Estimates for ideal, clean interfaces

P2/c GdTaO4(001) on Pbcn Rh2O3(100) | ML-estimated r2SCAN+rVV10 | W_sep: 2.38 J m⁻²
TaN(101̄0) [P6̄m2]/monoclinic HfTe₃(001) stack | ML-estimated r2SCAN+rVV10 | W_sep: 0.54 J m⁻²
tetragonal TiAl(001)/half-Heusler HoNiSb(110) stack | ML-estimated r2SCAN+rVV10 (remark: this method failed a lab check: work of separation) | W_sep: 3.08 J m⁻²
tetragonal NbP(001)/tetragonal Nb₄O₅(101) stack | ML-estimated r2SCAN+rVV10 | W_sep: 3.18 J m⁻²
hexagonal MgB₂(101̄1)/cubic ScPd₃(100) stack | ML-estimated r2SCAN+rVV10 | W_sep: 3.29 J m⁻²
face-centered cubic Au(110)/trigonal Ni₂In₃(011̄1) stack | ML-estimated r2SCAN+rVV10 | W_sep: 2.25 J m⁻²
L12 Ni₃Si(110)/rhombohedral KHoS₂(101̄4) stack | ML-estimated r2SCAN+rVV10 (remark: this method failed a lab check: work of separation) | W_sep: 1.75 J m⁻²
NaCl-type NaI(100)/tetragonal RbAlF₄(001) stack | ML-estimated r2SCAN+rVV10 | W_sep: 0.14 J m⁻²
I4/mcm Ta2B(001) on Pa-3 PtP2(100) | ML-estimated r2SCAN+rVV10 (remark: this method failed a lab check: work of separation) | W_sep: 4.25 J m⁻²
orthorhombic Nb₂B₃(010)/trigonal IrGe₄(0001) stack | ML-estimated r2SCAN+rVV10 | W_sep: 3.55 J m⁻²
Pm-3m LaZn(110) on Pnma LaGaO3(100) | ML-estimated r2SCAN+rVV10 (remark: this method failed a lab check: work of separation) | W_sep: 2.3 J m⁻²
β-Co(111)/tetragonal Sn(110) stack | ML-estimated r2SCAN+rVV10 | W_sep: 2.52 J m⁻²
cubic ScSe(100)/cubic GaAs(110) stack | ML-estimated r2SCAN+rVV10 (remark: this method failed a lab check: work of separation) | W_sep: 1.01 J m⁻²
cubic ScAs(100)/tetragonal WO₃(001) stack | ML-estimated r2SCAN+rVV10 (remark: this method failed a lab check: work of separation) | W_sep: 1.05 J m⁻²
cubic ScSb(100)/chalcopyrite CuAlTe₂(110) stack | ML-estimated r2SCAN+rVV10 (remark: this method failed a lab check: work of separation) | W_sep: 0.69 J m⁻²
tetragonal Cr₅B₃(101)/hexagonal Sm(0001) stack | ML-estimated r2SCAN+rVV10 | W_sep: 3.9 J m⁻²
tetragonal Sn(110)/tetragonal Mo₂B(211) stack | ML-estimated r2SCAN+rVV10 | W_sep: 2.68 J m⁻²
ζ-Fe2N-type Mo₂C(101)/CuZn(110) interface | ML-estimated r2SCAN+rVV10 (remark: this method has passed no lab check, and failed one on pairs that react) | W_sep: 3 J m⁻²
delafossite PtCoO₂(011̄2)/face-centered cubic Th(110) stack | ML-estimated r2SCAN+rVV10 | W_sep: 3.5 J m⁻²
cubic MgSe₂(100)/hexagonal CdS(101̄0) stack | ML-estimated r2SCAN+rVV10 | W_sep: 0.56 J m⁻²
O-terminated delafossite-type PdCoO₂(0001)/Al₃Sc(111) interface | ML-estimated r2SCAN+rVV10 (remark: this method has passed no lab check, and failed one on pairs that react) | W_sep: 4.47 J m⁻²
scheelite HfGeO₄(001)/B1 MgO(100) stack | ML-estimated r2SCAN+rVV10 | W_sep: 0.53 J m⁻²
TiAl(101) on MgSiN2(100) (β-NaFeO2 structure) | ML-estimated r2SCAN+rVV10 (remark: this method failed its lab check) | W_sep: 2.6 J m⁻²
cubic YP(100)/tetragonal Ba₂Nb₅O₉(001) stack | ML-estimated r2SCAN+rVV10 | W_sep: 1.68 J m⁻²
P3121 GaPO4(0001) on R3m MoS2(0001) | ML-estimated r2SCAN+rVV10 | W_sep: 0.24 J m⁻²
monoclinic YTaO₄(010)/monoclinic HfSe₃(101̄) stack | ML-estimated r2SCAN+rVV10 | W_sep: 0.67 J m⁻²
tetragonal LaCuOS(001)/rhombohedral YOF(011̄2) stack | ML-estimated r2SCAN+rVV10 | W_sep: 0.78 J m⁻²
Fm-3m CaF2(111) on R-3m GeSb2Te4(0001) | ML-estimated r2SCAN+rVV10 | W_sep: 0.22 J m⁻²
cubic ScSe(100)/rock-salt ThGe(100) stack | ML-estimated r2SCAN+rVV10 | W_sep: 0.94 J m⁻²
fcc Cu(110)/orthorhombic LaYO₃(001) stack | ML-estimated r2SCAN+rVV10 (remark: this method failed a lab check: work of separation) | W_sep: 1.61 J m⁻²
Fm-3m PrH2(110) on P4/mmm CuAu(110) | ML-estimated r2SCAN+rVV10 | W_sep: 1.88 J m⁻²
hexagonal Nb₄AlC₃(0001)/rhombohedral InF₃(011̄2) stack | ML-estimated r2SCAN+rVV10 (remark: this method failed a lab check: work of separation) | W_sep: 2.17 J m⁻²